Sc₃Pd₃In₂Sn (Amm2) was studied in ML-DFT-r2SCAN, where its ε″ (interband, 3 eV) equals 13.7.

Nd₂Ga₅Sn (Cmcm) was studied in ML-DFT-r2SCAN, where its ε″ (interband, 3 eV) equals 20.0.

Within ML-DFT-r2SCAN, RhAuY₄ (I4₁/amd) is found to have an ε″ (interband, 3 eV) of 9.2.

Within ML-DFT-r2SCAN, La₃Zr₂Ge₃ (P6₃/mcm) is found to have an ε″ (interband, 3 eV) of 13.7.

Ce₃Ga₃Cu₂ (Cmcm) was studied in ML-DFT-r2SCAN, where its ε″ (interband, 3 eV) equals 10.9.

Within ML-DFT-r2SCAN, Zr2Mn (Cmcm) is found to have an ε″ (interband, 3 eV) of 14.6.

YbY₂TiGa₂Au₆ (P6₃/mmc) was studied in ML-DFT-r2SCAN, where its ε″ (interband, 3 eV) equals 10.6.

Within ML-DFT-r2SCAN, Mg₂GaGe (P2₁/m) is found to have an ε″ (interband, 3 eV) of 27.4.

Within ML-DFT-r2SCAN, CaAl₁₂Zn₅ (Immm) is found to have an ε″ (interband, 3 eV) of 12.3.

Within ML-r²SCAN+rVV10, La₄TaPtSeS₄ (I4/mmm) is found to have an ε″ (interband, 3 eV) of 5.17.

HfMgBi₂ (P4/mmm) was studied in ML-r²SCAN+rVV10, where its ε″ (interband, 3 eV) equals 16.2.

ZrLaV (P4/nmm) was studied in ML-DFT-r2SCAN, where its ε″ (interband, 3 eV) equals 15.7.

CuZnSe2 (P63/mmc) was studied in ML-DFT-r2SCAN, where its ε″ (interband, 3 eV) equals 1.86.

Within ML-DFT-r2SCAN, CoIn₂ (C2/c) is found to have an ε″ (interband, 3 eV) of 21.7.

Within ML-DFT-r2SCAN, Ag₄In₅Ga (C2/m) is found to have an ε″ (interband, 3 eV) of 6.20.

LaMg6Mn2F6 (P-3) was studied in ML-DFT-r2SCAN, where its ε″ (interband, 3 eV) equals 5.06.

Within ML-DFT-r2SCAN, Sc₂Fe₂Ga₇Ge (I4mm) is found to have an ε″ (interband, 3 eV) of 21.2.

Ni₂CuGa (P4/mmm) was studied in ML-DFT-r2SCAN, where its ε″ (interband, 3 eV) equals 9.8.

Within ML-DFT-r2SCAN, Hf₂RhGa₃ (Cm) is found to have an ε″ (interband, 3 eV) of 15.3.

Y₂Sc₃F₆ (C2/m) was studied in ML-DFT-r2SCAN, where its ε″ (interband, 3 eV) equals 3.43.

Mn₄SiGe (Pmmm) was studied in ML-DFT-r2SCAN, where its ε″ (interband, 3 eV) equals 14.4.

LaIr3Ga2 (P6/mmm) was studied in ML-DFT-r2SCAN, where its ε″ (interband, 3 eV) equals 10.1.

HfTi₄Ir₅ (P4/mmm) was studied in ML-DFT-r2SCAN, where its ε″ (interband, 3 eV) equals 24.5.

Within ML-DFT-r2SCAN, Pd₅Pt₅Al₂ (C2/m) is found to have an ε″ (interband, 3 eV) of 11.6.

Ba₂Y₃Ga₅ (Ibam) was studied in ML-DFT-r2SCAN, where its ε″ (interband, 3 eV) equals 11.1.

CaRh₆SiAs₃ (P6̄m2) was studied in ML-DFT-r2SCAN, where its ε″ (interband, 3 eV) equals 14.6.

Within ML-DFT-r2SCAN, AlZn₄Re₂AsIr₆ (Pmmn) is found to have an ε″ (interband, 3 eV) of 19.4.

Ba₂Ru₂Cu (Immm) was studied in ML-DFT-r2SCAN, where its ε″ (interband, 3 eV) equals 13.9.

Y8AgPd14Au (R3m) was studied in ML-DFT-r2SCAN, where its ε″ (interband, 3 eV) equals 12.0.

Within ML-DFT-r2SCAN, TmRuSb₂ (I4/mmm) is found to have an ε″ (interband, 3 eV) of 12.4.

Within ML-DFT-r2SCAN, La₆Si₂ON (Fm3̄m) is found to have an ε″ (interband, 3 eV) of 9.7.

Within ML-DFT-r2SCAN, Ba2Hg9Au3C2 (R3m) is found to have an ε″ (interband, 3 eV) of 11.0.